{"formula": "Al1 Cu8 In1 Mn1 P9 Sc8", "sg": "P-1, #2", "xc": "ML-DFT-r2SCAN", "estimated E_gap [eV]": 0.00}
{"formula": "Sc (0001) in contact with β-silicon nitride-type Si3N4 (0001)", "xc": "ML-r2SCAN+rVV10 with HSE06 band edges", "electron barrier height [eV]": 3.18}
{"formula": "Ti (0001) in contact with SrO (110)", "xc": "ML-r2SCAN+rVV10", "remark": "this method failed a lab check", "interface separation energy [J/m^2]": 2.28}
{"formula": "film of Ho (10-11) on BaMg2Sb2 (10-11)", "xc": "ML-r2SCAN+rVV10 with HSE06 band edges", "remark": "this method failed a lab check; 4f levels left out", "electron barrier height [eV]": 0.08}
{"formula": "melt-quenched amorphous Nb–B–S (53 at.% Nb, 8 at.% B and 39 at.% S)", "xc": "ML-r2SCAN with HSE06's shift", "remark": "a learned potential made the glass; this method failed a lab check", "estimated band gap energy by the Tauc method [eV]": 2.67}
{"formula": "Cu (100) with a NdZn (110) overlayer", "xc": "ML-r2SCAN+rVV10", "remark": "this method failed a lab check", "work of separation per unit area [J/m^2]": 2.70}
{"formula": "film of hexagonal La (0001) on Mg2PN3 (100)", "xc": "ML-r2SCAN+rVV10 with HSE06 band edges", "remark": "this method failed a lab check", "electron barrier height [eV]": 2.54}
{"formula": "GaF3 (11-20)/Bi4Si3O12 (110)", "xc": "ML-r2SCAN+rVV10 with HSE06 band edges", "valence-band offset (GaF3 minus Bi4Si3O12) [eV]": -3.66}
{"formula": "Sr2BiVSe6", "sg": "I4/m", "xc": "ML-DFT-HSE06", "high-frequency dielectric constant": 13.7}
{"formula": "ZrSiTe/ML SnSe2", "xc": "ML-r2SCAN+rVV10 with HSE06 band edges", "remark": "this method failed a lab check", "electron barrier height [eV]": 0.24}
{"formula": "ZrZn2 on Ge(110)", "xc": "ML-r2SCAN with HSE06 band edges", "remark": "this method failed a lab check", "electron barrier height [eV]": 0.46}
{"formula": "O6 Tc1 Ti2", "sg": "P2_1/c, #14", "xc": "ML-r2SCAN, without spin-orbit coupling, over all directions", "me* [m0]": 1.88}
{"formula": "As2 Se7 Sr10", "sg": "P2_1/c, #14", "xc": "ML-DFT-HSE06", "estimated E_gap [eV]": 1.72}
{"formula": "CuAu (101) in contact with polar orthorhombic hafnia-type HfO2 (100)", "xc": "ML-r2SCAN+rVV10", "remark": "this method failed a lab check", "interface separation energy [J/m^2]": 0.86}
{"formula": "Cr1 Fe4 Ti5(112) surface", "sg": "P4/mmm, #123", "xc": "ML-DFT-r2SCAN", "surface energy [J/m^2]": 2.70}
{"formula": "B1 Pt2", "sg": "I4/mcm, #140", "case": "V_Pt migration, path: the easiest", "xc": "ML-r2SCAN on a learned potential's paths", "diffusion energy barrier [eV]": 1.34}